Surrogate-model predictions

estimated HSE06 run on o-HfO2 [Pca2_1], Na–I defect pair (Na_Hf–I_O) finished: binding energy (positive if they attract) (I_O(-1) + Na_Hf(-3) → I_O–Na_Hf(-4)) = 0.65 eV